Estimates for ideal, clean interfaces

compound; method; work of separation [J/m²]
Fm3̄m MgO(100) grown on Pcca BiGaO₃(001); ML-predicted r²SCAN+rVV10; 0.6